Output of a DFT surrogate for possibly hypothetical materials (not calculations)

## V2Ag2C (space group P-3m1, no. 164)
ML-r²SCAN results
bulk elastic modulus: 147 GPa